Predictions of a model fitted to DFT for real and hypothetical materials.

When NdMoO₄ in P2₁/c, monoclinic is calculated with ML-HSE (remark: 4f levels left out), the estimated band gap is 1.59 eV.
We ran ML-r2SCAN+rVV10 on a CsCl-type HoRh(110)/tetragonal WB(001) junction (remark: this method failed a lab check) and found that its work of interfacial separation is 3.52 J m⁻².
When Ba₂Cu₃ in R3̄m, rhombohedral is calculated with ML-r2SCAN+rVV10, the bulk modulus K is 24.7 GPa.
We ran ML-r²SCAN on a CuCrO₄(001) slab in Cm, monoclinic and found that its γ_surf is 0.26 J m⁻².
When a rhombohedral KSmS₂(0001)/cubic BaSe(100) junction is calculated with ML-r2SCAN+rVV10 (remark: this method failed a lab check), the work of interfacial separation is 0.27 J m⁻².
We ran ML-r2SCAN+rVV10 on Cr(110) deposited on AlN(101̄0) (wurtzite type) (remark: this method failed a lab check) and found that its work of separation (WoS) is 2.84 J m⁻².
We ran ML-r2SCAN+rVV10 with HSE06 band edges on Pr on Cd's site in MgCd2ZnSe4 in I-4 (remark: further charges may be stable; 4f levels left out) and found that its (+/0) thermodynamic transition level above the valence band edge is 2.21 eV.
When monolayer BiOCl on ZrSiSe is calculated with ML-r2SCAN+rVV10 with HSE06 band edges (remark: this method failed a lab check), the n-type barrier height is 0.22 eV.
When a cubic ZrN(100)/hexagonal CdSe(101̄0) Schottky contact is calculated with ML-r2SCAN+rVV10 with HSE06 band edges (remark: this method failed a lab check), the n-type barrier height is -0.17 eV.
We ran ML-r²SCAN on amorphous Fe66Zr34 (remark: a learned potential made the glass) and found that its mass per unit volume is 7.25 g/cc.
We ran ML-r2SCAN+rVV10 on amorphous Si-Ti-Zr-Al-O (cation ratio Si:Ti:Zr:Al = 50:23:19:8) (remark: a learned potential made the glass) and found that its E-modulus is 80 GPa.
When amorphous Sb24La34Se29Te13 is calculated with ML-r2SCAN+rVV10 (remark: a learned potential made the glass), the mass per unit volume is 5.98 g/cc.